formula & space group & system & functional & formation energy [eV] \\
\hline
YNi2Ga3 & P6/mmm & neutral Y vacancy, Y-rich conditions & ML-r2SCAN meta-GGA & 3.7 \\